According to ML-r²SCAN with hybrid band edges, Nb0.8Si0.2O2.4/1L WSe2 (remark: a learned potential made the glass; this method failed a lab check) has a ΔEc (Nb0.8Si0.2O2.4 relative to WSe2) of -0.42 eV. According to ML-r²SCAN with hybrid band edges, amorphous Nd0.7Si0.3O1.65 on GaN (remark: a learned potential made the glass; this method failed a lab check; 4f levels left out) has a ΔEc (Nd0.7Si0.3O1.65 relative to GaN) of 2.18 eV. At the ML-r²SCAN with hybrid band edges level, Mg0.9Al0.1O1.05/SiGe (remark: a learned potential made the glass; this method failed a lab check) shows a ΔEc (Mg0.9Al0.1O1.05 relative to SiGe) of 1.83 eV. According to ML-r²SCAN with hybrid band edges, Ga0.8Nb0.2O1.7/GaP (remark: a learned potential made the glass; this method failed a lab check) has a ΔEc (Ga0.8Nb0.2O1.7 relative to GaP) of 0.22 eV.